Estimates from a network trained on simulations (not first-principles results):

ML-r2SCAN predicts that largely disordered Cr3Ca/Al2O3, with 7 interfacial O atoms per nm² (remark: a learned potential made the glass; this method failed a lab check) has an effective metal work function of 3.34 eV.
ML-r2SCAN gives Pt3Ta on amorphous SiO2 (remark: a learned potential made the glass; this method failed a lab check) an effective metal work function of 4.69 eV.
ML-r2SCAN predicts that Pb3Ru/Al2O3 (remark: a learned potential made the glass; this method failed a lab check) has an effective metal work function of 4.08 eV.
ML-r2SCAN gives largely disordered W3La/HfSiO4, with 7 interfacial O atoms per nm² (remark: a learned potential made the glass; this method failed a lab check) an effective metal work function of 3.68 eV.
ML-r2SCAN gives AgBa/ZrO2 (remark: a learned potential made the glass; this method failed a lab check) an effective metal work function of 3.54 eV.
ML-r2SCAN predicts that BaZr on amorphous HfO2 (remark: a learned potential made the glass; this method failed a lab check) has an effective metal work function of 3.26 eV.
ML-r2SCAN predicts that RuTa on amorphous SiO2 (remark: a learned potential made the glass; this method failed a lab check) has an effective metal work function of 4.14 eV.
ML-r2SCAN gives crystalline HfTaC2 on amorphous ZrO2 (remark: a learned potential made the glass; this method failed a lab check) an effective metal work function of 3.83 eV.
ML-r2SCAN predicts that CrIn/Al2O3 (remark: a learned potential made the glass; this method failed a lab check) has an effective metal work function of 4.17 eV.
ML-r2SCAN gives largely disordered BaRu/HfO2, with 4.5 interfacial O atoms per nm² (remark: a learned potential made the glass; this method failed a lab check) an effective metal work function of 3.32 eV.
ML-r2SCAN predicts that Zr3Ru/Al2O3, with 2 interfacial O atoms per nm² (remark: a learned potential made the glass; this method failed a lab check) has an effective metal work function of 3.67 eV.
ML-r2SCAN gives Ir3Cr/Al2O3, with 7 interfacial O atoms per nm² (remark: a learned potential made the glass; this method failed a lab check) an effective metal work function of 6.10 eV.
ML-r2SCAN predicts that crystalline Zr3Nb/HfSiO4 (remark: a learned potential made the glass; this method failed a lab check) has an effective metal work function of 3.93 eV.
ML-r2SCAN predicts that LaNi/ZrO2, with 2 interfacial O atoms per nm² (remark: a learned potential made the glass; this method failed a lab check) has an effective metal work function of 3.50 eV.
ML-r2SCAN gives In3Al/HfO2 (remark: a learned potential made the glass; this method failed a lab check) an effective metal work function of 3.74 eV.
ML-r2SCAN predicts that crystalline Zr3MoC4 on amorphous ZrO2 with 7 O/nm² between them (remark: a learned potential made the glass; this method failed a lab check) has an effective metal work function of 3.81 eV.